Estimated by a model fitted to DFT

compound; method; remark; work of separation [J/m²]
AgScO2(01-12) [R-3m] deposited on Ga2Te5(101) [I4/m]; ML-estimated r2SCAN+rVV10; -; 0.41
I4/mmm Pt2Si(112) on P-3m1 ZrTe2(0001); ML-estimated r2SCAN+rVV10; -; 0.78
P42/nmc Nb4O5(201) on P42/mnm MgF2(110); ML-estimated r2SCAN+rVV10; this method failed a lab check: work of separation; 0.93
P42/mnm CoGa3(001) on Fm-3m Co2FeSi(100); ML-estimated r2SCAN+rVV10; -; 3.68
AuSn(10-11) [P63/mmc] deposited on WSi2(110) [I4/mmm]; ML-estimated r2SCAN+rVV10; -; 2.05
Ce(001) on α-cristobalite-structured SiO2(101); ML-estimated r2SCAN+rVV10; this method failed a lab check: a work of adhesion's change between two substrates; 0.4
Cu3Au(111) on LaInO3(010) (orthorhombic perovskite structure); ML-estimated r2SCAN+rVV10; this method failed a lab check: a work of adhesion's change between two substrates; 1.89
F-43m BeTe(110) on Pnma CaZrO3(010); ML-estimated r2SCAN+rVV10; -; 1.18
HfTe2(0001) [P-3m1] deposited on K3Sb(0001) [P63/mmc]; ML-estimated r2SCAN+rVV10; this method failed a lab check: work of separation; 0.45
P2O5(100) [Pnma] deposited on AgBr(110) [Fm-3m]; ML-estimated r2SCAN+rVV10; -; 0.18
Cr(110) on Ru-ended RuSi(111); ML-estimated r2SCAN+rVV10; this method has passed no lab check, and failed one on pairs that react; 4.03
BaPbO3(110) [Imma] deposited on ZrCl2(0001) [R3m]; ML-estimated r2SCAN+rVV10; -; 0.25
RuB2(001) [Pmmn] deposited on NbO(100) [Pm-3m]; ML-estimated r2SCAN+rVV10; -; 4.43
NdPt2(110) [Fd-3m] deposited on Pt(111) [Fm-3m]; ML-estimated r2SCAN+rVV10; -; 3.78
F-43m InAs(100) on Fm-3m PbF2(110); ML-estimated r2SCAN+rVV10; -; 0.7
Fm-3m TiN(100) on Fm-3m CsF(100); ML-estimated r2SCAN+rVV10; this method failed a lab check: work of separation; 0.61